Estimates for ideal, clean interfaces

## P42/mnm Ti2N(210) on Imm2 Cu2GeTe3(010)
ML-estimated r2SCAN+rVV10 results
work of separation: 2.1 J/m²